Machine-learning estimates, not calculations

formula; theory; remark; result
P212121 GeF2(011) on R-3m TlBiTe2(10-14); estimated r²SCAN+rVV10; -; interface separation energy 0.3 J m-2
Cu₂SiSe₃(010) (Cc) deposited on LuNiSb(110) (F4̄3m); estimated r²SCAN+rVV10; -; interface separation energy 1.57 J m-2
YB₂(101̄1) (P6/mmm) deposited on ZrC(100) (Fm3̄m); estimated r²SCAN+rVV10; -; interface separation energy 2.28 J m-2
LuRh₂(111) (Fd3̄m) deposited on PdCu₃(110) (Pm3̄m); estimated r²SCAN+rVV10; -; interface separation energy 3.64 J m-2
GaN(101̄0) (P6₃mc) deposited on BaHI(001) (P4/nmm); estimated r²SCAN+rVV10; -; interface separation energy 0.29 J m-2
SiTe₂(0001) (P3̄m1) deposited on PrHg(110) (Pm3̄m); estimated r²SCAN+rVV10; -; interface separation energy 1.71 J m-2
Pm-3m LaPd3(110) on P21/c Ca3WO6(10-1); estimated r²SCAN+rVV10; this method failed a lab check: work of separation; interface separation energy 1.93 J m-2
CrB₄(101) (Pnnm) deposited on LuPd(100) (Pm3̄m); estimated r²SCAN+rVV10; -; interface separation energy 3.6 J m-2
SrZnO₂(100) (Pnma) deposited on PtF₄(110) (Fdd2); estimated r²SCAN+rVV10; -; interface separation energy 1.57 J m-2
TiAl(001) (P4/mmm) deposited on MgBe₂N₂(0001) (P3̄m1); estimated r²SCAN+rVV10; this method failed a lab check: work of separation; interface separation energy 2 J m-2
P42/mnm IrO2(101) on P63/mmc Nb2GaC(0001); estimated r²SCAN+rVV10; -; interface separation energy 5.74 J m-2
P63/mmc Pm(0001) on R-3m HgIn(11-20); estimated r²SCAN+rVV10; -; interface separation energy 2.28 J m-2
Pt₃Si(111̄) (C2/m) deposited on LaPt₂(111) (Fd3̄m); estimated r²SCAN+rVV10; -; interface separation energy 3.65 J m-2
RuB₂(100) (Pmmn) deposited on Nb(110) (Im3̄m); estimated r²SCAN+rVV10; -; interface separation energy 5.01 J m-2
CuAu(101)/PbO(001) (litharge structure) stack; estimated r²SCAN+rVV10; this method failed a lab check: a work of adhesion's change between two substrates; work of interfacial separation per unit area 0.77 J m-2
Sr₃V₂O₈(011̄2) (R3̄m) deposited on LaTaO₄(100) (P2₁/c); estimated r²SCAN+rVV10; -; interface separation energy 1.44 J m-2